These calculated values have been blurred a little, so none is exact

Formula	Space group	Case	Theory	Remark	Result
β-gallia	-	hafnium–sulfur complex (Hf_Ga–S_O)	approximate DFT-HSE06	Hf_Ga–S_O(+5) may not be converged; the host may rearrange around Hf_Ga–S_O(+5); S_O(+4) may not be converged; the host may rearrange around S_O(+4)	binding energy (positive if they attract) (Hf_Ga(+1) + S_O(+4) → Hf_Ga–S_O(+5)) -1.74 eV
wurtzite GaN	P63mc	Fe on Ga's site next to P on N's site	approximate DFT-HSE06	-	binding energy (positive if they attract) (Fe_Ga(-1) + P_N(0) → Fe_Ga–P_N(-1)) 0.45 eV
monoclinic hafnium dioxide	#14	nitrogen–silicon complex (N_O–Si_Hf)	approximate DFT-HSE06	some electrons of N_O–Si_Hf(-3) may be the host's own; some electrons of Si_Hf(-2) may be the host's own	binding energy (positive if they attract) (N_O(-1) + Si_Hf(-2) → N_O–Si_Hf(-3)) -0.75 eV